Estimated by a model fitted to DFT

Ho (10-10) on a SrMg2N2 (10-11) substrate
functional: ML-r2SCAN+rVV10
remark: this method failed a lab check: work of separation
work of separation: 1.56 J/m²

ZrTe2 (0001) on a Ge2As2Te5 (0001) substrate
functional: ML-r2SCAN+rVV10
remark: this method failed a lab check: work of separation
work of separation: 0.34 J/m²

PtSe2 (0001) on a Rb2TeCl6 (111) substrate
functional: ML-r2SCAN+rVV10
remark: this method failed a lab check: work of separation
work of separation: 0.28 J/m²

Cu (111) on a BaSnF6 (11-20) substrate
functional: ML-r2SCAN+rVV10
remark: this method failed a lab check: work of separation
work of separation: 0.35 J/m²

Mo3Ga (110) on a PrCd (110) substrate
functional: ML-r2SCAN+rVV10
work of separation: 3.12 J/m²

YCu5 (0001) on a La4Ti3O12 (0001) substrate
functional: ML-r2SCAN+rVV10
remark: this method failed a lab check: work of separation
work of separation: 1.28 J/m²

Fd-3m LaRu2(111) on P63/mmc Ta3AlC2(0001)
functional: ML-r2SCAN+rVV10
work of separation: 3.36 J/m²

P63/mmc Zr(0001) on Pm-3m LaB6(111)
functional: ML-r2SCAN+rVV10
work of separation: 3.12 J/m²